Output of a DFT surrogate (not simulated directly)

| Compound | Symmetry | Case | Functional | Remark | Result |
|---|---|---|---|---|---|
| AlGa₂La₅ | I4/mcm, #140 | - | ML-r2SCAN meta-GGA | - | estimated VBM–CBM gap 0.00 eV |
| RhBa₈P₃Br₄ | R3̄m, #166 | - | ML-r2SCAN+rVV10 | - | effective mass of holes 5.4 m0 |
| Np₃CeO₈ | Cmmm, #65 | (151) surface, from the bulk band edges | ML-HSE06 hybrid DFT | - | ionization energy 5.50 eV |
| Ag with Sb in solid solution (700 K) | - | - | ML-r2SCAN meta-GGA | - | grain-boundary segregation free energy ΔG_seg -0.16 eV |
| FeOF | Pnma | (101) surface | ML-r2SCAN meta-GGA | - | E_surf 0.59 J m-2 |
| Ti₄Sr₄O₁₁ | Pm, #6 | - | ML-r2SCAN meta-GGA | - | bulk modulus 153 GPa |
| junction between InGaSb (In fraction 0.25) and InAlAs (In fraction 0.8125), pseudomorphic on GaAs(001) | - | - | ML-HSE06+SOC | this method failed a lab check | valence band offset Ev(In₀.₂₅Ga₀.₇₅Sb) − Ev(In₀.₈₁₂₅Al₀.₁₈₇₅As) 1.08 eV |
| junction between SrTiO₃ and AgTaO₃, pseudomorphic on SrTiO₃(001) | - | - | an ML model of a dielectric-dependent hybrid+SOC | this method failed a lab check | valence band offset Ev(SrTiO₃) − Ev(AgTaO₃) -0.30 eV |
| ordered TiGe₀.₅Si₀.₅ | Pmn2₁, #31 | (110) surface | ML-r2SCAN meta-GGA | - | E_surf 1.64 J m-2 |
| Sr3La4O9 | Cc | - | ML-HSE06 hybrid DFT | - | estimated VBM–CBM gap 5.06 eV |
| CdS0.6875Te0.3125/AlSb on InAs(001) | - | - | ML-HSE06+SOC | this method failed a lab check | valence band offset Ev(CdS₀.₆₈₇₅Te₀.₃₁₂₅) − Ev(AlSb) -0.96 eV |
| Hf₇ZrC₄N₁₆ | P3m1, #156 | - | ML-r2SCAN meta-GGA | - | estimated VBM–CBM gap 2.55 eV |